Compound  Space group  System  Functional  Remark  Result
tetragonal Pt₂Ga₂Ge  #119  (001) surface  ML-r2SCAN  -  *NH₃ adsorption energy ΔE from r2SCAN -0.83 eV
monoclinic Hf₂PNSe  #4  -  ML-HSE06  -  high-frequency dielectric constant 10.3
monoclinic SrTi(PS₄)₂  #12  (201̄) surface, from the bulk band edges  ML-r2SCAN  -  ionization energy 6.32 eV
rhombohedral Zr₃Co₈Al  #160  -  ML-r2SCAN  -  unscreened plasma frequency 2.41 eV
CrMo9As19Te  Pm  (10-1) surface  ML-RPBE  -  OH adsorption energy (RPBE) 0.01 eV
In₀.₈₇₅Al₀.₁₂₅As/In₀.₁₂₅Al₀.₈₇₅As₀.₂₅Sb₀.₇₅, (001) orientation, at the in-plane lattice constant of GaSb  -  -  ML-HSE06 + spin-orbit coupling  this method failed a lab check  valence band offset (In₀.₈₇₅Al₀.₁₂₅As relative to In₀.₁₂₅Al₀.₈₇₅As₀.₂₅Sb₀.₇₅) -0.17 eV
hexagonal TaS₂(0001) deposited on cubic MgAl₂O₄(111)  -  -  ML-r²SCAN+rVV10 with HSE06 band edges  this method failed a lab check  n-SBH 5.43 eV
monoclinic Mn₅ZnMoO₉  #13  one molybdenum and one manganese atom with their lattice sites swapped, charge: 0  ML-r²SCAN+U  -  energy cost of swapping two nearby atoms 0.48 eV
glassy Si₀.₆₇Ta₀.₂₂Y₀.₁₁O₂.₀₆  -  -  an ML model of a learned potential  -  volumetric mass density 3.61 g cm⁻³
tetragonal germanium disulphide (GeS₂)  #142  S-site N (N(S))  ML-r²SCAN+rVV10 with HSE06 band edges  further charges may be stable  (0/−) CTL above the VBM 1.28 eV
TiAl(101) in contact with HfO₂(110) (polar orthorhombic hafnia structure)  -  -  ML-r²SCAN+rVV10  this method failed a lab check  work of separation 1.98 J/m2
orthorhombic perovskite BaTiO₃(100)/tetragonal AlInP₂(100) [zincblende (110)] heterostructure  -  -  ML-r²SCAN+rVV10 with HSE06 band edges  -  valence band offset (BaTiO₃ relative to AlInP₂) -2.50 eV
tetragonal SrBeC  #131  (102) surface  ML-r2SCAN  -  vacuum work function 2.55 eV
Cr(110) in contact with MoSi₂(101) (molybdenum disilicide structure)  -  -  ML-r²SCAN+rVV10  this method failed a lab check  work of separation 4.22 J/m2
monoclinic Al₂Sn₂O₇  #14  (221̄) surface, from the bulk band edges  ML-r2SCAN  -  ionization energy 7.85 eV
layered hexagonal MgMoN₂(0001) with a tetragonal WSi₂(001) overlayer  -  -  ML-r²SCAN+rVV10  this method failed a lab check  work of separation 1.94 J/m2
rhombohedral Li₂Ca₂BeSn₂Se₆  #166  -  ML-r2SCAN  -  G-modulus 27.6 GPa
monoclinic Ca₂GaAl₂  #12  -  ML-r2SCAN  -  unscreened plasma frequency 3.05 eV
orthorhombic W₄Mo₄Cr  #69  (111) surface  ML-r2SCAN  -  vacuum work function 4.22 eV
SrBe2V2O8  I41cd  -  ML-r²SCAN+U and HSE06  -  high-frequency dielectric constant 3.36
amorphous Al40Y25Si25Hf10 oxide  -  -  ML-r2SCAN  a learned potential made the glass  ε(0) 10.5
cubic titanium orthosilicate (TiSiO₄)  #216  Ti-site Al (Al(Ti))  ML-HSE06  further charges may be stable  (0/−) CTL above the VBM 1.14 eV
InSiTe3  C2/m  Sb on Te's site  ML-r²SCAN+rVV10 with HSE06 band edges  further charges may be stable  (+/0) CTL above the VBM 0.29 eV
hexagonal Pd₆Ag₃Te  #183  -  ML-r2SCAN  -  E_form -0.12 eV/atom
Sn(100) in contact with YF₃(010) (β-YF3 structure)  -  -  ML-r²SCAN+rVV10 with HSE06 band edges  -  n-SBH 3.74 eV
glassy tungsten aluminum oxynitride (Al/(W+Al) = 0.25, N/(N+O) = 0.29)  -  -  ML-r²SCAN with HSE06's shift  a learned potential made the glass; this method failed a lab check  estimated E_g (Tauc) 3.36 eV
orthorhombic chromium(IV) oxide (CrO₂)  #62  -  ML-r2SCAN  -  estimated E_g 0.00 eV
orthorhombic LiInSeS  #24  -  ML-r2SCAN  -  electronic contribution to the dielectric constant from r2SCAN 4.99
trigonal KHf₂Rh₂BiSb₂  #156  -  ML-HSE06  -  estimated E_g 0.13 eV
tetragonal Sr₁₅Si₂GeP₆  #115  (201) surface  ML-RPBE  -  RPBE adsorption energy of O -1.84 eV
CrTe3O12  P1  -  ML-r2SCAN  -  G-modulus 69 GPa
VSn3Ni8Te12  Cm  -  ML-r²SCAN+rVV10  -  estimated E_g 0.00 eV